Estimated by a model fitted to DFT

crystal & space group & system & functional & result \\
\hline
4H-carborundum & P63mc, #186 & F–Pt defect pair (F_{i}–Pt_{Si}) & ML-HSE & pair binding energy (energy released on pairing) for Pt_{Si}^1- + F_{i}^1+ ⇌ (Pt_{Si}–F_{i})^0 1.56 eV \\
monoclinic hafnium(IV) oxide & P21/c, #14 & O–Fe defect pair (O_{i}–Fe_{Hf}) & ML-estimated HSE & pair binding energy (energy released on pairing) for Fe_{Hf}^0 + O_{i}^0 ⇌ (Fe_{Hf}–O_{i})^0 0.71 eV \\